{"compound": "monoclinic lanthanum iron nickel germanide (LaFeNi8Ge4)", "space_group": "P2_1, No. 4", "method": "ML-DFT (r2SCAN)", "K_0 [GPa]": 156}
{"compound": "La3Pt2Cu", "space_group": "Pm", "method": "ML-r2SCAN+rVV10", "formation energy per atom [eV atom⁻¹]": -0.88}